HgNp2O6 [P1, No. 1] was studied in ML-r²SCAN+rVV10 shifted to the HSE06 gap, where its absorption threshold for vertical transitions at α = 1 μm⁻¹ equals 2.90 eV.

BaCaZr2O6 [Imm2] was studied in ML-r²SCAN shifted to the HSE06 gap, where its absorption threshold for vertical transitions at α = 1 μm⁻¹ equals 5.34 eV.

Within ML-r²SCAN shifted to the HSE06 gap, LiLaSbH [P4/nmm] is found to have an absorption threshold for vertical transitions at α = 1 μm⁻¹ of 0.96 eV.

Within ML-r²SCAN shifted to the HSE06 gap, SrCdC2O6 [R-3, No. 148] is found to have an absorption threshold for vertical transitions at α = 1 μm⁻¹ of 6.39 eV.